compound; functional; remark; result
SiGe3/a-MgO interface; ML-r²SCAN with hybrid band edges; "a learned potential made the glass; this method failed a lab check"; barrier height for electrons going from SiGe3 to MgO 2.01 eV
AlGaAs2/a-HfO2 interface; ML-r²SCAN with hybrid band edges; "a learned potential made the glass; this method failed a lab check"; barrier height for electrons going from AlGaAs2 to HfO2 1.33 eV
gallium nitride/a-Ta0.7Fe0.3O2.2 interface; ML-r²SCAN with hybrid band edges; "a learned potential made the glass; this method failed a lab check"; barrier height for electrons going from GaN to Ta0.7Fe0.3O2.2 1.27 eV
SiGe/a-Hf0.7Al0.3O1.85 interface; ML-r²SCAN with hybrid band edges; "a learned potential made the glass; this method failed a lab check"; barrier height for electrons going from SiGe to Hf0.7Al0.3O1.85 2.14 eV
indium phosphide/a-SrO0.73N0.18 interface; ML-r²SCAN with hybrid band edges; "a learned potential made the glass; this method failed a lab check"; barrier height for electrons going from InP to Sr1O0.73N0.18 0.95 eV
gallium nitride/a-Y2Ba2O5 interface; ML-r²SCAN with hybrid band edges; "a learned potential made the glass; this method failed a lab check"; barrier height for electrons going from GaN to Y2Ba2O5 1.24 eV
amorphous Si0.8Ta0.2O1.53N0.38 on 4H-SiC; ML-r²SCAN with hybrid band edges; "a learned potential made the glass; this method failed a lab check"; barrier height for electrons going from 4H-SiC to Si0.8Ta0.2O1.53N0.38 1.56 eV
4H-SiC/a-Si2P2O9 interface; ML-r²SCAN with hybrid band edges; "a learned potential made the glass; this method failed a lab check"; barrier height for electrons going from 4H-SiC to Si2P2O9 4.17 eV
ML molybdenum disulfide/a-InPO4 interface; ML-r²SCAN with hybrid band edges; "a learned potential made the glass; this method failed a lab check"; barrier height for electrons going from MoS2 to InPO4 0.61 eV
gallium nitride/a-Sc0.6Si0.4O1.7 interface; ML-r²SCAN with hybrid band edges; "a learned potential made the glass; this method failed a lab check"; barrier height for electrons going from GaN to Sc0.6Si0.4O1.7 2.78 eV
gallium nitride/a-Hf0.6Al0.4O1.54N0.17 interface; ML-r²SCAN with hybrid band edges; "a learned potential made the glass; this method failed a lab check"; barrier height for electrons going from GaN to Hf0.6Al0.4O1.54N0.17 1.89 eV
amorphous Nd0.5Ga0.5O1.09N0.27 on 4H-SiC; ML-r²SCAN with hybrid band edges; "a learned potential made the glass; this method failed a lab check; 4f levels left out"; barrier height for electrons going from 4H-SiC to Nd0.5Ga0.5O1.09N0.27 -0.26 eV
amorphous Zr0.7La0.3O1.85 on 4H-SiC; ML-r²SCAN with hybrid band edges; "a learned potential made the glass; this method failed a lab check"; barrier height for electrons going from 4H-SiC to Zr0.7La0.3O1.85 0.33 eV
amorphous Al0.8Ta0.2O1.7 on InAs; ML-r²SCAN with hybrid band edges; "a learned potential made the glass; this method failed a lab check"; barrier height for electrons going from InAs to Al0.8Ta0.2O1.7 3.51 eV
4H-SiC/a-Be0.6Hf0.4O1.4 interface; ML-r²SCAN with hybrid band edges; "a learned potential made the glass; this method failed a lab check"; barrier height for electrons going from 4H-SiC to Be0.6Hf0.4O1.4 1.33 eV
ML tungsten diselenide/a-Ba0.7Zr0.3O1.3 interface; ML-r²SCAN with hybrid band edges; "a learned potential made the glass; this method failed a lab check"; barrier height for electrons going from WSe2 to Ba0.7Zr0.3O1.3 2.80 eV